crystal & symmetry & functional & smallest eigenvalue of the unscreened plasma frequency tensor [eV] \\
\hline
BaCu$_{2}$P$_{2}$ & I4/mmm & ML-r2SCAN & 2.38 \\
Cu$_{3}$CoS$_{4}$ & I$\bar{4}$2m & ML-r2SCAN & 3.93 \\
Y8NbPd7Bi8 & F-43m & ML-r2SCAN & 1.08 \\
MgZr10MnRh2 & P4/mbm & ML-r2SCAN & 2.01 \\
KB$_{6}$Al$_{5}$ & C2/m & ML-r2SCAN & 1.68 \\
ZnFe$_{2}$Ir & I4/mmm & ML-r2SCAN & 5.26 \\
Sr2AlInC & P4/mmm & ML-r2SCAN & 2.67 \\
MgAu$_{8}$Sn$_{2}$ & C2/m & ML-r2SCAN & 5.16 \\
YPt2AgGa2 & P-3m1 & ML-r2SCAN & 4.73 \\
YCo$_{3}$Al$_{2}$ & P6/mmm & ML-r2SCAN & 2.40 \\
CaAu$_{3}$Sb$_{2}$ & C2/m & ML-r2SCAN & 2.14 \\
Y3SnAs2 & Immm & ML-r2SCAN & 2.72 \\
TmNiAl & P$\bar{6}$2m & ML-r2SCAN & 3.52 \\
Ag2Au4Al9 & P-3m1 & ML-r2SCAN & 4.05 \\
Cu$_{4}$AuZn$_{5}$ & P4/mmm & ML-r2SCAN & 8.45 \\
Ti$_{4}$MoC$_{2}$N$_{3}$ & P6$_{3}$/mmc & ML-r2SCAN & 3.14 \\
Y$_{9}$Si$_{8}$Ge$_{4}$As$_{6}$ & P4$_{1}$ & ML-r2SCAN & 1.62 \\
Ir$_{3}$Sb$_{2}$Te$_{6}$ & R$\bar{3}$ & ML-r2SCAN & 1.93 \\
Hf3Ge8Mo & P3m1 & ML-r2SCAN & 2.36 \\
Y$_{5}$Nb$_{5}$Al$_{3}$Cr$_{4}$In$_{2}$Pt$_{6}$ & R$\bar{3}$m & ML-r2SCAN & 1.31 \\
Mg$_{8}$Zr$_{2}$Ti$_{2}$FeAg$_{3}$ & P4/mmm & ML-r2SCAN & 2.00 \\
Cu$_{8}$MgTe$_{4}$S$_{3}$ & R$\bar{3}$m & ML-r2SCAN & 1.84 \\
Sr$_{2}$Pt$_{4}$GaSb$_{3}$ & P$\bar{4}$m2 & ML-r2SCAN & 3.56 \\
Sc2Pd7Al12 & P-6 & ML-r2SCAN & 2.40 \\
Ca$_{5}$N$_{6}$ & P6$_{3}$/mcm & ML-r2SCAN & 1.05 \\
BaCaCuSb$_{2}$ & Cmc2$_{1}$ & ML-r2SCAN+rVV10 & 1.79 \\
SnTiNi$_{2}$Sb$_{2}$ & I$\bar{4}$2d & ML-r2SCAN & 1.63 \\
Ti5Rh6In & Immm & ML-r2SCAN & 2.06 \\
Pd$_{3}$Cu & Pmmm & ML-r2SCAN & 5.34 \\
Sr3Bi4Sn4 & Immm & ML-r2SCAN & 2.57 \\
La$_{5}$RuRh$_{4}$ & P4/mmm & ML-r2SCAN & 2.96 \\
CoNi$_{15}$ & P4/mmm & ML-r2SCAN & 6.43 \\